All values below are estimates from a machine-learned model of what the named method would give, not calculations or measurements. Some random noise has been added.

Density functional theory with estimated r2SCAN puts the segregation energy (energy change on moving the dopant from inside the semiconductor to its most stable interface site) for S on a host lattice site at the interface of Ni3Si on SiGe(001) (remark: an idealized interface) at -2.4 eV.
Turning to the Pb(111)/CrB-type NbB(010) interface with O at 1/3 monolayer coverage (remark: not checked against measurements), the estimated r2SCAN relaxed work of adhesion amounts to 1.61 J/m2.
The estimated r2SCAN result for the relaxed separation energy per unit area of the interface between Ir(001) and corundum-type Ga2O3(11-20) containing B at 0.82 monolayer coverage (remark: not checked against measurements) is 2.07 J/m².
For the Mo(110)/Mo-ended cubic perovskite-type SrMoO3(001) stack with F at a dose of 6.4e14 cm^-2 between the layers (remark: this method has passed no lab check, and failed one on pairs that react), we find the estimated r2SCAN+rVV10 relaxed interfacial work of separation to be about 1.4 J/m².
Applied to Sn on a host lattice site at the interface that Si(111) forms with Pb (remark: an idealized interface), estimated r2SCAN gives the interfacial segregation energy (energy at the preferred interface site, taking the semiconductor interior as zero) as about -0.33 eV.
At the estimated HSE06 level, the complex binding energy (sum of the two neutral formation energies minus that of the neutral pair) for one Sn atom in place of a host Ge atom adjacent to interstitial Au in SiGe, ordered as zinc blende (the real alloy is random) is about 0.1 eV.
Within estimated r2SCAN, the interfacial dopant segregation energy for a substitutional P atom at the junction of NbGe2 (CrSi2 type) and Si(110) (remark: an idealized interface) comes to -0.78 eV.
This section concerns the first-neighbour pair formed by interstitial Fe and an extra Ni atom between lattice sites in silicon, whose binding energy (energy released when two neutral defects form a neutral pair) in estimated HSE06 is 1.0 eV.
